Surrogate-model predictions

Co2FeSi (110) (Fm-3m) on WC (10-10) (P-6m2) by ML-predicted r²SCAN+rVV10 → separation work 4.2 J/m2
NbN (10-12) (P-6m2) on KMgF3 (110) (Pm-3m) by ML-predicted r²SCAN+rVV10 (remark: this method failed a lab check: work of separation) → separation work 1.4 J/m2
I4/mcm Mo5Ge3(110) on Fd-3m YNi2(110) by ML-predicted r²SCAN+rVV10 → separation work 3.9 J/m2
Im-3m Mo(100) on I-42d SiO2(001) by ML-predicted r²SCAN+rVV10 (remark: this method failed a lab check: work of separation) → separation work 2.5 J/m2